# Learned estimates of DFT results

AlGaN2(10-10) covered by RuSb | ML-r2SCAN with HSE06 band edges (remark: this method failed a lab check) | electron barrier: 2.1 eV
MnBr2 (2L) | ML-r2SCAN+rVV10 (remark: this method failed a lab check) | work of separation: 0.20 J/m²
Zr2AgAu [Pmma, No. 51] | ML-r²SCAN | plasma frequency: 4.0 eV
Ba2Al3ZnB3O9F6 [P2, No. 3] | ML-r²SCAN | electronic permittivity by r2SCAN: 2.6
ZnV2Se4 [I41/amd] | ML-r²SCAN | bulk modulus: 75 GPa
P63/mmc MoS2(0001) on Fd-3m Si(110) | ML-r2SCAN+rVV10 with HSE06 band edges | valence offset (film less substrate): 0.0 eV
AgCuHgSiS4 [I-4, No. 82], N_Si center, at the allowed chemical potentials that minimize its formation energy | ML-r2SCAN with HSE06 band edges (remark: further charges may be stable) | formation energy with Fermi level in mid gap: 3.7 eV
Cs2(SH)Cl [P4/nmm, No. 129] | ML-r2SCAN+rVV10 | mean electron mass: 0.5 m_e
Ga–Ge–Si–S glass (5 at.% Ga, 27 at.% Ge, 18 at.% Si and 50 at.% S) | ML-HSE (remark: a learned potential made the glass) | predicted gap without tail states: 2.3 eV
tetragonal Sn(110) grown on tetragonal CdZnTe2(100) [zincblende (110)] | ML-r2SCAN+rVV10 (remark: this method failed a lab check) | work of separation: 0.6 J/m²
Ti2Rh2Mg3 [R-3m, No. 166] | ML-r²SCAN | predicted band gap: 0.0 eV
Ba3CaTe4 [P2/c] | ML-HSE | predicted band gap: 2.3 eV
Fe13Ge2 [P-1, No. 2], (0 1 2) face | ML-r²SCAN | work function: 4.4 eV
Fe3SnSi [P4/nmm, No. 129] | ML-r²SCAN | mean linear thermal expansion at 300 K: 13 ppm/K
Sc3Ni2C [P4_132, No. 213] | ML-GGA-PBEsol | predicted band gap: 0.0 eV
CoSi2(111)–1L SnS2 interface | ML-r2SCAN+rVV10 | unrelaxed work of separation: 0.9 J/m²
SnGa3Se5 [P2/m, No. 10] | ML-r²SCAN | shear modulus: 12 GPa
a-Al2O3 with a RuOs metal gate | ML-r²SCAN (remark: a learned potential made the glass; this method failed a lab check) | effective work function: 4.6 eV
SrFe2O4 [Cmc21] | ML-r2SCAN+U and HSE06 | static permittivity: 11
barium yttrium niobate [P2, No. 3] | ML-r²SCAN | energy of formation: -3.4 eV/atom
magnesium tin nitride [I-42d, No. 122], C_N center | ML-HSE (remark: further charges may be stable) | transition level above valence band (+1/0): 0.5 eV
Al0.0625Ga0.9375As0.1875Sb0.8125/InAs on AlSb(001) | ML-HSE06 with spin–orbit coupling (remark: this method failed a lab check) | hole barrier from the first layer into the second: 0.5 eV
Rb2LiBO3 [C2, No. 5], neutral V_Rb center, Rb-rich limit | ML-r²SCAN | defect formation energy: 3.5 eV
TaNbSe6 [Pm] | ML-r²SCAN | predicted band gap: 0.0 eV